Estimated by a model fitted to DFT

Calculations on an Al-on-In substitution next to a Te-on-O substitution in c-In2O3 with ML-estimated HSE06 yield an E_b for neutral defects (> 0 is attractive) of 0.62 eV.
With ML-estimated HSE06, we obtain for an Al-on-Hf substitution next to a Zn-on-Hf substitution in HfZrO4 (Pc) (an ordered alloy) an E_b for Al_Hf^{0} + Zn_Hf^{-} ⇌ (Al_Hf–Zn_Hf)^{-} (> 0 is attractive) of 1.25 eV.
With ML-estimated HSE06, we obtain for Mg on Al's site next to interstitial N in wurtzite AlN (P63mc) an E_b for Mg_Al^{0} + N_i^{2+} ⇌ (Mg_Al–N_i)^{2+} (> 0 is attractive) of 1.78 eV.
Calculations on Ba on Zr's site next to interstitial F in monoclinic ZrO2 (P21/c) with ML-HSE06 yield an E_b for Fermi energy at mid-gap (> 0 is attractive) of 0.47 eV.